crystal  method  remark  density [g/cm³]
amorphous Zn33Si30Ga23Sb14 oxide  ML-r2SCAN+rVV10  a learned potential made the glass  4.44